# Predictions of a model fitted to DFT for known or invented materials (not calculations)

Ga4Mg5 in #62; ML-DFT-r2SCAN; absorption of a small sphere in water (700 to 1350 nm) 2.91 μm²/μm³
Ag3MgBa3 in #12; ML-DFT-r2SCAN; absorption of a small sphere in water (700 to 1350 nm) 6.39 μm²/μm³
Co2ZnVNb in #127; ML-DFT-r2SCAN; absorption of a small sphere in water (700 to 1350 nm) 3.29 μm²/μm³
Eu2Pd3AgSb4 in P-4m2; ML-DFT-r2SCAN; absorption of a small sphere in water (700 to 1350 nm) 7.88 μm²/μm³
V4CuSc2Si3 in #115; ML-DFT-r2SCAN; absorption of a small sphere in water (700 to 1350 nm) 4.76 μm²/μm³
Co2LaSi2 in #10; ML-DFT-r2SCAN; absorption of a small sphere in water (700 to 1350 nm) 6.89 μm²/μm³
ZrCrSi3 in Amm2; ML-DFT-r2SCAN; absorption of a small sphere in water (700 to 1350 nm) 3.81 μm²/μm³
Ga4AgMg3Ba2 in #115; ML-DFT-r2SCAN; absorption of a small sphere in water (700 to 1350 nm) 6.20 μm²/μm³
LuGe in #63; ML-DFT-r2SCAN; absorption of a small sphere in water (700 to 1350 nm) 7.57 μm²/μm³
Zr7C8 in #2; ML-DFT-r2SCAN; absorption of a small sphere in water (700 to 1350 nm) 6.48 μm²/μm³
In9Pt4Ca11 in #65; ML-DFT-r2SCAN; absorption of a small sphere in water (700 to 1350 nm) 5.62 μm²/μm³
VNi15Be4 in P4/mmm; ML-DFT-r2SCAN; absorption of a small sphere in water (700 to 1350 nm) 2.83 μm²/μm³
WTi2Si2 in #127; ML-DFT-r2SCAN; absorption of a small sphere in water (700 to 1350 nm) 4.92 μm²/μm³
PtAl3Ba in #31; ML-r2SCAN+rVV10; absorption of a small sphere in water (700 to 1350 nm) 5.56 μm²/μm³
ZnNb2V in #146; ML-DFT-r2SCAN; absorption of a small sphere in water (700 to 1350 nm) 3.41 μm²/μm³
AgAl3MgSr4Ge7 in #164; ML-DFT-r2SCAN; absorption of a small sphere in water (700 to 1350 nm) 5.89 μm²/μm³
Ni6TiSc9Hf8N12 in #82; ML-DFT-r2SCAN; absorption of a small sphere in water (700 to 1350 nm) 7.81 μm²/μm³
SrTl in Cmcm; ML-DFT-r2SCAN; absorption of a small sphere in water (700 to 1350 nm) 5.51 μm²/μm³
Al2Rh3Zr3 in #193; ML-DFT-r2SCAN; absorption of a small sphere in water (700 to 1350 nm) 4.53 μm²/μm³
NbNi2 in Immm; ML-DFT-r2SCAN; absorption of a small sphere in water (700 to 1350 nm) 4.18 μm²/μm³
Ru4In3SrBa2 in #115; ML-DFT-r2SCAN; absorption of a small sphere in water (700 to 1350 nm) 5.49 μm²/μm³
Pt4AuAg5 in #65; ML-r2SCAN+rVV10; absorption of a small sphere in water (700 to 1350 nm) 4.67 μm²/μm³
Ti3NiZn2 in P4/mmm; ML-DFT-r2SCAN; absorption of a small sphere in water (700 to 1350 nm) 5.53 μm²/μm³
Sn3Pd4MgGa2 in #115; ML-DFT-r2SCAN; absorption of a small sphere in water (700 to 1350 nm) 4.33 μm²/μm³
GaNiMg2 in #160; ML-DFT-r2SCAN; absorption of a small sphere in water (700 to 1350 nm) 5.44 μm²/μm³
SrBa4O4 in #107; ML-DFT-r2SCAN; absorption of a small sphere in water (700 to 1350 nm) 27.9 μm²/μm³
Rh2CaSi2 in #139; ML-DFT-r2SCAN; absorption of a small sphere in water (700 to 1350 nm) 6.01 μm²/μm³
Ti7Mn15CoP7Au7 in #123; ML-DFT-r2SCAN; absorption of a small sphere in water (700 to 1350 nm) 4.84 μm²/μm³
Mn2Co4Si in R-3m; ML-DFT-r2SCAN; absorption of a small sphere in water (700 to 1350 nm) 4.94 μm²/μm³
In2TlBa4 in #166; ML-DFT-r2SCAN; absorption of a small sphere in water (700 to 1350 nm) 7.54 μm²/μm³
Ca5S4 in #166; ML-DFT-r2SCAN; absorption of a small sphere in water (700 to 1350 nm) 12.9 μm²/μm³
AlGa10Mg6 in #162; ML-DFT-r2SCAN; absorption of a small sphere in water (700 to 1350 nm) 1.29 μm²/μm³